Properties predicted by machine learning for known or invented materials (not calculations):

Compound & Method & Remark & Result \\
\hline
amorphous As30Sb14Se37Te19 & ML-hybrid DFT (HSE06) & a learned potential made the glass & predicted band gap (tail states excluded) 1.73 eV \\
amorphous (SiO₂)₀.₇₅₆(Sc₂O₃)₀.₁₁₁(MgO)₀.₁₃₃ & ML-DFT (r2SCAN) & a learned potential made the glass & predicted bandgap with tail states 4.35 eV \\
amorphous (MgO)₀.₆₇₅(Ga₂O₃)₀.₃₂₅ & ML-DFT (r2SCAN) & a learned potential made the glass & predicted bandgap with tail states 3.23 eV \\
amorphous Si₀.₄₉Al₀.₃₅Sc₀.₁₆O₁.₃₈N₀.₂₄₃ & ML-hybrid DFT (HSE06) & a learned potential made the glass & predicted bandgap with tail states 4.61 eV \\